Values estimated by a neural network for known or invented materials (not simulated directly).

Ni host with K solute at T = 600 K
functional: ML-r²SCAN
free energy change per solute atom on segregation from the bulk to grain boundaries: -2.01 eV

W host with V solute at T = 650 K
functional: ML-r²SCAN
free energy change per solute atom on segregation from the bulk to grain boundaries: -0.17 eV

Al host with Te solute at T = 750 K
functional: ML-r²SCAN
free energy change per solute atom on segregation from the bulk to grain boundaries: -1.07 eV

Mn in Ag at 650 K
functional: ML-r²SCAN
free energy change per solute atom on segregation from the bulk to grain boundaries: -0.01 eV

Mo host with Tl solute at T = 500 K
functional: ML-r²SCAN
free energy change per solute atom on segregation from the bulk to grain boundaries: -1.38 eV

Ru host with Se solute at T = 600 K
functional: ML-r²SCAN
free energy change per solute atom on segregation from the bulk to grain boundaries: -1.23 eV

Ga in Ir at 700 K
functional: ML-r²SCAN
free energy change per solute atom on segregation from the bulk to grain boundaries: -0.42 eV

Au host with Mn solute at T = 400 K
functional: ML-r²SCAN
free energy change per solute atom on segregation from the bulk to grain boundaries: -0.05 eV

Li in Al at 800 K
functional: ML-r²SCAN
free energy change per solute atom on segregation from the bulk to grain boundaries: -0.21 eV

Rh host with Sn solute at T = 450 K
functional: ML-r²SCAN
free energy change per solute atom on segregation from the bulk to grain boundaries: -0.56 eV

Ag host with Tl solute at T = 550 K
functional: ML-r²SCAN
free energy change per solute atom on segregation from the bulk to grain boundaries: -0.25 eV

Ir in Al at 650 K
functional: ML-r²SCAN
free energy change per solute atom on segregation from the bulk to grain boundaries: -0.63 eV

Ta host with Bi solute at T = 800 K
functional: ML-r²SCAN
free energy change per solute atom on segregation from the bulk to grain boundaries: -0.70 eV

Mo host with Os solute at T = 550 K
functional: ML-r²SCAN
free energy change per solute atom on segregation from the bulk to grain boundaries: -0.91 eV

Pd host with Zn solute at T = 750 K
functional: ML-r²SCAN
free energy change per solute atom on segregation from the bulk to grain boundaries: -0.11 eV

Al in Ru at 450 K
functional: ML-r²SCAN
free energy change per solute atom on segregation from the bulk to grain boundaries: -0.37 eV

Pt host with I solute at T = 650 K
functional: ML-r²SCAN
free energy change per solute atom on segregation from the bulk to grain boundaries: -1.01 eV

W host with Re solute at T = 450 K
functional: ML-r²SCAN
free energy change per solute atom on segregation from the bulk to grain boundaries: -0.61 eV

V in Ti at 700 K
functional: ML-r²SCAN
free energy change per solute atom on segregation from the bulk to grain boundaries: -0.24 eV

Co host with Zr solute at T = 500 K
functional: ML-r²SCAN
free energy change per solute atom on segregation from the bulk to grain boundaries: -1.00 eV

Ag host with Pb solute at T = 900 K
functional: ML-r²SCAN
free energy change per solute atom on segregation from the bulk to grain boundaries: -0.27 eV

Al host with Ru solute at T = 700 K
functional: ML-r²SCAN
free energy change per solute atom on segregation from the bulk to grain boundaries: -0.48 eV

Au in Ni at 900 K
functional: ML-r²SCAN
free energy change per solute atom on segregation from the bulk to grain boundaries: -0.59 eV

Au host with Br solute at T = 900 K
functional: ML-r²SCAN
free energy change per solute atom on segregation from the bulk to grain boundaries: -0.53 eV

F in Ag at 600 K
functional: ML-r²SCAN
free energy change per solute atom on segregation from the bulk to grain boundaries: -0.61 eV

Rh host with N solute at T = 500 K
functional: ML-r²SCAN
free energy change per solute atom on segregation from the bulk to grain boundaries: -0.93 eV

Al host with Re solute at T = 800 K
functional: ML-r²SCAN
free energy change per solute atom on segregation from the bulk to grain boundaries: -0.29 eV

Au in Pt at 700 K
functional: ML-r²SCAN
free energy change per solute atom on segregation from the bulk to grain boundaries: -0.15 eV

Ni host with Bi solute at T = 850 K
functional: ML-r²SCAN
free energy change per solute atom on segregation from the bulk to grain boundaries: -1.14 eV

Sb-doped hcp-Co at 550 K
functional: ML-r²SCAN
free energy change per solute atom on segregation from the bulk to grain boundaries: -0.60 eV

Al host with Be solute at T = 550 K
functional: ML-r²SCAN
free energy change per solute atom on segregation from the bulk to grain boundaries: -0.38 eV

Al host with Ba solute at T = 500 K
functional: ML-r²SCAN
free energy change per solute atom on segregation from the bulk to grain boundaries: -2.25 eV